Estimates, from a fitted model

ML-estimated band gap [electronvolts]
Cd3Na2SiAs4 (P-3m1) is 1.08
Cu0.2Cd0.8As2 is 0.85
Ba0.15Ca0.85P2O4 is 5.70
In2B0.97Mn0.03P3O12 is 5.08
NaGd0.94Pr0.06S2 is 3.61
Al6Ge3Te2H2S6 is 2.16
ZnSc2Se3.68S0.32 is 1.41
NiMg2N2 is 1.19
In6Ag2Se6 is 0.78
barium gallate is 4.99
Zn1.1Sc0.3Ga1.5Ge0.1O4 is 4.44
In0.9B0.1N is 1.20
Si0.9Ge0.1O2 is 7.74
Cs2WCl2.2O3.8 is 4.05
CsYHgS3 (Cmcm) is 3.15
Al0.12In0.88As is 0.66
Mg0.1Sr0.9In2S4 is 2.65
CuGa0.9Al0.1SSe is 2.18
Cd3Se2IBr is 2.32
Nb5IO7 is 0.57
Cd0.7Zn0.3S is 2.68
CsZr0.27W1.73O6 is 3.45
BaAg2GeTe3S is 1.15
SePdO is 1.08
Sn0.84Ge0.16S is 1.28
WMo2O9 is 2.70
Mg2SrAs2 is 1.69
GaBiY4Se9 is 1.39
Li0.9Zn0.1Ge1.7Ga0.3N3 is 3.65
CuSbSCl2 is 1.72
LiGaGe2Se5.7S0.3 is 2.50
MoLaN3 is 1.08